Calculated results with some random noise added

formula	case	functional	binding energy (positive if they attract) (Fermi level at mid-gap) [eV]
polar orthorhombic HfO2	Si on Hf's site next to Y on Hf's site	approximate HSE06	0